Properties predicted by machine learning for possibly hypothetical materials:

According to ML-r2SCAN, Ac3ScPd6O18 (Cm) has a bulk modulus of 132 GPa.
According to ML-r2SCAN, Tb3Rh3Ga8 (Immm) has a bulk modulus of 109 GPa.
At the ML-r2SCAN level, Li3Cu2O4 (C2/m) shows a bulk modulus of 85 GPa.
According to ML-r2SCAN, NaTi2N3 (C2/m) has a bulk modulus of 186 GPa.
At the ML-r2SCAN+rVV10 level, CaTeO4 (P2/c) shows a bulk modulus of 111 GPa.
At the ML-r2SCAN level, Sc2PtGe6 (I2_12_12_1) shows a bulk modulus of 96 GPa.
At the ML-r2SCAN level, Li16MnFe3N8 (P2_1) shows a bulk modulus of 69 GPa.
At the ML-r2SCAN level, W25Mo3SnP (P4mm) shows a bulk modulus of 295 GPa.
At the ML-r2SCAN level, AgCO2N3 (Pbcm) shows a bulk modulus of 24.6 GPa.
According to ML-r2SCAN, Rb4CeO4 (P-1) has a bulk modulus of 29.3 GPa.
At the ML-r2SCAN+rVV10 level, Al2BiCl9 (R-3c) shows a bulk modulus of 13.3 GPa.
According to ML-r2SCAN+rVV10, Ba3Ho7Ti7Zn2Ge9 (Pmmm) has a bulk modulus of 68 GPa.
According to ML-r2SCAN+rVV10, C14H20N2AgO2As (Cc) has a bulk modulus of 12.6 GPa.
At the ML-r2SCAN+rVV10 level, LiTb3Cd (Cmcm) shows a bulk modulus of 43.6 GPa.
According to ML-r2SCAN, Sr2MgRh3Zn4 (P-4m2) has a bulk modulus of 78 GPa.
According to ML-r2SCAN+U, LiInCr2V2O8 (C222_1) has a bulk modulus of 172 GPa.